Values estimated by a neural network for real and hypothetical materials

We ran ML-r2SCAN on Ga₂Co₄P₃ (P6̄2m, No. 189) and found that its bulk/shear modulus ratio is 2.04.
When GeV2Se4 (P63/mmc) is calculated with ML-r2SCAN, the bulk/shear modulus ratio is 1.50.
When CaGePO₅ (C2/c, No. 15) is calculated with ML-r2SCAN+U, the bulk/shear modulus ratio is 2.21.
We ran ML-r2SCAN on VRh₆Bi (P4/mmm, No. 123) and found that its bulk/shear modulus ratio is 2.11.